Machine-learning estimates, not calculations

compound & theory & remark & interfacial work of separation [J/m^2] \\
\hline
film of orthorhombic BaPd(010) on cubic BeS(110) & surrogate r2SCAN+rVV10 & this method failed a lab check: work of separation & 0.5 \\
film of CsCl-type HoMg(100) on tetragonal SrWO4(001) & surrogate r2SCAN+rVV10 & this method failed a lab check: work of separation & 2.5 \\
film of rhombohedral Pd20Te7(11-20) on orthorhombic Cr3C2(001) & surrogate r2SCAN+rVV10 & - & 3.2 \\
film of Cu3Au-type NbIr3(111) on TiO2(101) (P42/mnm) & surrogate r2SCAN+rVV10 & this method failed a lab check: work of separation & 2.3 \\
film of rhombohedral Ti2O3(11-20) on tetragonal Hf3Ge2(100) & surrogate r2SCAN+rVV10 & - & 2.2 \\
film of tetragonal V3B2(100) on tetragonal ZrSiSe(001) & surrogate r2SCAN+rVV10 & - & 1.8 \\
film of cubic GaP(110) on tetragonal ZnSnP2(110) & surrogate r2SCAN+rVV10 & - & 2 \\
film of tetragonal MnIr(101) on high-temperature BaSiO3(001) & surrogate r2SCAN+rVV10 & this method failed a lab check: work of separation & 1.1 \\
Pm-3m SrZrO3(110) on F-43m BAs(110) & surrogate r2SCAN+rVV10 & - & 1.4 \\
film of tetragonal Ba2CaWO6(101) on hexagonal K3As(10-10) & surrogate r2SCAN+rVV10 & - & 1 \\
Ca(001) on YPO4(100) (zircon structure) & surrogate r2SCAN+rVV10 & this method failed a lab check: a work of adhesion's change between two substrates & 1 \\
film of orthorhombic YSi(010) on D88 Ti5Si3(10-11) & surrogate r2SCAN+rVV10 & - & 2.6 \\